Estimates, from a fitted model

Columns: ML-estimated volume per atom [Å³]; ML-estimated Debye temperature θ_D [K]; ML-estimated formation energy [eV/atom]
VH4C2SO = 11.5 301 -0.45
PtIn6Na2O9 (space group Fm-3m) = 13.2 353 -1.80
EuGa5Co = 17.9 309 -0.45
ZnH8C2I2P3.94As0.06O2 (space group P21/c) = 16.7 201 -0.44
Na4K9BiH7 (space group P-1) = 27 230 -0.29
EuInSb = 31 172 -0.82
Ca2CoBrO2 = 17.2 330 -2.46
CH3OB = 9.2 384 -0.80
K2NaF4 = 16.7 282 -2.65
K0.1Cs0.9NaNbOF5 = 17.1 239 -3.15
Na2RhIn = 21 222 -0.14
Cs2TiH2OF5 = 16.5 215 -2.75
BH5C6Cl2O2 = 12.4 244 -0.41
NbNi5 = 11.9 433 -0.22
C25H30N2O = 9.2 282 -0.03
LuGe2 = 19.6 284 -0.62